Rough figures, taken from calculations and perturbed at random.

Q: What is the approximate r²SCAN upper bound on the 3D migration barrier for vacancy-assisted diffusion of substitutional cobalt on tantalum sites in tantalum nitride TaN (#187, WC-type)? A: about 4.05 eV.
The approximate r²SCAN data give the diffusion barrier in the (1 0 0) plane (upper limit) for Zn migration by the vacancy mechanism in NiSi (Pnma, orthorhombic, on Ni's site, paired with a vacancy of Ni) as 2.77 eV.
The approximate r²SCAN upper bound on the 3D migration barrier for iron interstitial migration in zirconium oxide ZrO2 (#14, monoclinic, +3 charge state, unpaired electrons: 3) (remark: If the spin changes on the way, to 5 unpaired electrons, the barrier in r2SCAN could be as low as 2.87 eV; If the spin changes on the way, to 5 unpaired electrons, the barrier in HSE06 could be as low as 2.59 eV) is 3.5 eV.
The approximate r²SCAN upper bound on the 3D migration barrier for manganese interstitial migration in lithium tantalum oxide LiTaO3 (#161, rhombohedral, +3 charge state, unpaired electrons: 4) is 2.75 eV.
For fluorine interstitial migration in titanium silicide TiSi2 (#70, C54), we find the approximate r²SCAN diffusion barrier in the (0 1 0) plane (upper limit) to be about 1.20 eV.
With exchange and correlation described by approximate r²SCAN, the upper bound on the 3D migration barrier for Ni migration by the interstitial mechanism in ZrO2 (P21/c, monoclinic, charge 0) is about 3.25 eV.
